# Properties predicted by machine learning for real and hypothetical materials (not calculations)

We ran ML-r²SCAN+U on triclinic NbNi2O9Sn3 (#2) and found that its ΔEf is -1.83 eV per atom. We ran ML-DFT (r2SCAN) on tetragonal Hf2NbPd3Zr4 (#99) and found that its ΔEf is -0.42 eV per atom. When cubic Bi21S29Zr3 (#220) is calculated with ML-DFT (r2SCAN), the ΔEf is -0.54 eV per atom. When Gd6MnB14Pt (P-3m1) is calculated with ML-DFT (r2SCAN), the ΔEf is -0.63 eV per atom.